Mg<sub>3</sub>AuCu<sub>2</sub> (1 3 2) (Immm); an ML model of the study of adsorption in HSE06 (starting from r²SCAN's structures); adsorption energy of H by HSE06: -0.3 eV
AuDyMgTeSe<sub>2</sub> (Cmcm), point defect Zr<sub>Au</sub>; ML-r²SCAN+rVV10 with HSE06 band edges (remark: further charges may be stable; 4f levels left out); transition level above valence band (+1/0): 1.1 eV
MAX-phase GaV<sub>2</sub>C; ML-DFT-r2SCAN; resistivity at 300 K: 22 μΩ cm
La6GeBi2IrSe7 (I4), (001) surface, from the bulk band edges; ML-DFT-HSE06; ionization potential: 4.8 eV
ordered Sc<sub>0.125</sub>Al<sub>0.875</sub>N (Cm), point defect Mg<sub>Al</sub>, growth conditions most conducive to defect formation; ML-r²SCAN with HSE06 band edges (remark: further charges may be stable); formation energy with Fermi level in mid gap: 0.3 eV
Cu2ZnSiSe3S (Cm); ML-r²SCAN+rVV10; mean lattice thermal conductivity with one isotope of each element at 300 K by the Boltzmann equation in r2SCAN: 6 W/(m K)
Sn<sub>16</sub>CoY<sub>7</sub> (10-11) (P6/mmm); ML-DFT-r2SCAN; work function: 4.1 eV
PbSnO<sub>3</sub>–KTaO<sub>3</sub> heterointerface (substrate: Ba<sub>0.5</sub>Sr<sub>0.5</sub>TiO<sub>3</sub>(001)); an ML model of a dielectric-dependent hybrid with spin–orbit coupling (remark: this method failed a lab check); hole barrier from the first layer into the second: 0.6 eV
BiGeS4 (P21/c), (012) surface, from the bulk band edges; ML-DFT-HSE06; ionization potential: 6.4 eV
ZnSn7Nb8O28 (C2), temperature: 300; ML-DFT-r2SCAN; mean lattice thermal conductivity with one isotope of each element at 300 K by the Boltzmann equation in r2SCAN: 1.0 W/(m K)
1L MoS<sub>2</sub>/NiTe<sub>2</sub>; ML-r²SCAN+rVV10 with HSE06 band edges (remark: this method failed a lab check); electron barrier: 0.5 eV
GaNbSrO<sub>6</sub> (P-31c); ML-DFT-r2SCAN; electronic permittivity: 4.2
Ti (P63/mmc), dilute Pd solute; ML-DFT-r2SCAN; heat of solution from its element: -0.7 eV
Si<sub>0.57</sub>Al<sub>0.27</sub>B<sub>0.16</sub>O<sub>x</sub> glass; ML-r²SCAN+rVV10 (remark: a learned potential made the glass); Young's modulus: 67 GPa
SnPb<sub>3</sub>Te<sub>4</sub> (Pmn2<sub>1</sub>); ML-r²SCAN+rVV10; predicted band gap: 1.0 eV
Zn<sub>0.71</sub>Ga<sub>0.2</sub>W<sub>0.09</sub>O<sub>x</sub> glass; ML-DFT-r2SCAN (remark: a learned potential made the glass); static dielectric constant: 13
Sr<sub>2</sub>SnS<sub>4</sub> (100) [Ama2] on a BaMoO<sub>4</sub> (001) [I4<sub>1</sub>/a] substrate; ML-r²SCAN+rVV10 with HSE06 band edges; valence offset (film less substrate): 2.1 eV
ScGeH<sub>3</sub>CO<sub>3</sub> (R-3); ML-DFT-r2SCAN; hole mass: 5 m_e
Ba7ErInPbO11 (R3m); ML-DFT-HSE06 (remark: 4f levels left out); predicted band gap: 3.3 eV
1L GaTe/CoSi<sub>2</sub> (111); ML-r²SCAN+rVV10 with HSE06 band edges (remark: this method failed a lab check); electron barrier: 1.3 eV
NaCl (100) [Fm-3m] on a CuInSe<sub>2</sub> (103) [I-42d] substrate; ML-r²SCAN+rVV10 with HSE06 band edges; valence offset (film less substrate): -2.9 eV
Si3Al on amorphous Al2O3; ML-DFT-r2SCAN (remark: a learned potential made the glass); unrelaxed work of separation: 1.9 J/m²
Ga<sub>15</sub>PdO<sub>17</sub>F<sub>15</sub> (P2); ML-r²SCAN+rVV10; predicted band gap: 1.4 eV
BiKSe<sub>2</sub> (1 0 0) (Fd-3m); ML-r²SCAN+rVV10; surface energy: 0.3 J/m²
YIn/SiGe (100) interface; ML-DFT-r2SCAN; interface energy: -0.3 J/m²
Ge–Sb–Te glass (21 at.% Ge, 9 at.% Sb and 70 at.% Te); ML-DFT-HSE06 (remark: a learned potential made the glass); predicted gap without tail states: 1.2 eV
InLa<sub>6</sub>Sb<sub>2</sub>Te<sub>3</sub> (C2/m); ML-r²SCAN+rVV10; bulk modulus: 55 GPa
dysprosium nickel borocarbide (I4/mmm); ML-DFT-r2SCAN; bulk modulus: 198 GPa
Ga–Ge–Si–Se glass (18 at.% Ga, 36 at.% Ge, 8 at.% Si and 38 at.% Se); an ML model of a learned potential; density: 4.6 g/cm³
InZnAsSe (I2<sub>1</sub>2<sub>1</sub>2<sub>1</sub>); ML-r²SCAN+rVV10 (remark: without LO-TO splitting); highest zone-center phonon frequency: 235 cm⁻¹
C<sub>13</sub>H<sub>14</sub>FeO<sub>5</sub> (P-1); ML-r²SCAN+rVV10; hole mass: 28 m_e
Rh<sub>12</sub>Ru<sub>2</sub>P<sub>7</sub> (P-6), Rh and Ru on each other's sites, charge: 0; ML-DFT-r2SCAN; energy to exchange two nearby atoms: 0.2 eV